Calculated results with some random noise added

formula  symmetry  system  method  result
β-Si₃N₄  P6₃/m  substitutional magnesium on the silicon site next to substitutional phosphorus on the silicon site  approximate HSE06  binding energy of the complex (Mg_Si (q = 0) + P_Si (q = +1) ⇌ (Mg_Si–P_Si) (q = +1), positive if bound) 0.7 eV
α-Al₂O₃  -  substitutional calcium on the aluminum site next to substitutional magnesium on the aluminum site  approximate HSE06  binding energy of the complex (Ca_Al (q = 0) + Mg_Al (q = -1) ⇌ (Ca_Al–Mg_Al) (q = -1), positive if bound) 0.07 eV